{"formula": "In0.125Al0.875As0.3125P0.6875/Hg0.1875Zn0.8125S0.75Te0.25 on InP(001)", "xc": "ML-HSE06 + SOC", "remark": "this method failed a lab check", "electron barrier from the first layer into the second [eV]": -0.2}
{"formula": "(0001) rhombohedral actinium molybdenum oxide Ac6MoO12 surface", "sg": "R-3", "xc": "ML-DFT-r2SCAN", "ionization potential [eV]": 5.1}
{"formula": "α-germanium(IV) nitride", "case": "Ga replacing Ge (Ga_{Ge})", "xc": "an ML model of the study of a defect (r²SCAN, against HSE06's band edges, with one trapped carrier's self-interaction removed)", "remark": "further charges may be stable", "defect's formation energy in mid-gap, under the growth that favours it [eV]": 0.9}
{"formula": "cubic lanthanum yttrium selenide La6YSe8", "sg": "Fm-3m", "xc": "ML-r²SCAN+rVV10", "predicted band gap [eV]": 0.0}